Compound	Symmetry	Theory	Result
BiPt2Sm5	I4/mcm, no. 140	ML-r2SCAN, quasi-harmonic to first order	mean linear thermal expansion coefficient at 300 K from r2SCAN 14.3 10⁻⁶/K
Sc2Se3O10	C2/c, no. 15	ML-DFT (r2SCAN)	average linear thermal expansivity at T = 300 K 8.3 10⁻⁶/K
GaMo3N5	P21/m	ML-r2SCAN+rVV10, quasi-harmonic to first order	mean linear thermal expansion coefficient at 300 K from r2SCAN 5.6 10⁻⁶/K
PrNO3	Pnma, no. 62	ML-r2SCAN, quasi-harmonic to first order	mean linear thermal expansion coefficient at 300 K from r2SCAN 15.7 10⁻⁶/K
IrB6O12	R-3, no. 148	ML-DFT (r2SCAN)	average linear thermal expansivity at T = 300 K 9.8 10⁻⁶/K
ZrRuMg2O6	P-1, no. 2	ML-r2SCAN, quasi-harmonic to first order	mean linear thermal expansion coefficient at 300 K from r2SCAN 6.2 10⁻⁶/K
Au4Si	I4/m, no. 87	ML-r2SCAN, quasi-harmonic to first order	mean linear thermal expansion coefficient at 300 K from r2SCAN 19.8 10⁻⁶/K
BaLi2Se2	P-3m1, no. 164	ML-DFT (r2SCAN)	average linear thermal expansivity at T = 300 K 19.0 10⁻⁶/K
CaZrBi	P4/nmm	ML-r2SCAN+rVV10, quasi-harmonic to first order	mean linear thermal expansion coefficient at 300 K from r2SCAN 11.3 10⁻⁶/K
Hg2Al3O3F5	R-3m, no. 166	ML-r2SCAN, quasi-harmonic to first order	mean linear thermal expansion coefficient at 300 K from r2SCAN 9.6 10⁻⁶/K
SnNi3LaH3	C222, no. 21	ML-r2SCAN, quasi-harmonic to first order	mean linear thermal expansion coefficient at 300 K from r2SCAN 13.2 10⁻⁶/K
In6Bi6OsO20	C2/c	ML-DFT (r2SCAN)	average linear thermal expansivity at T = 300 K 8.0 10⁻⁶/K